Rough figures, taken from calculations and perturbed at random

[approximate HSE06 hybrid DFT] monoclinic hafnium oxide, scandium–sulfur defect pair (Sc(Hf)–S(O)) (remark: a level of S_O–Sc_Hf may be missing): binding energy E_b for S(O)•••• + Sc(Hf)′ → (S(O)-Sc(Hf))••• (energy cost of separating the pair) = 2.02 eV